Predictions of a model fitted to DFT (not first-principles results)

Y2Ru3Al [P-3m1] by ML-r²SCAN → reflectance (650 nm) 52.8 %
GaVPt2 [P4/mmm] by ML-r²SCAN → reflectance (650 nm) 55.9 %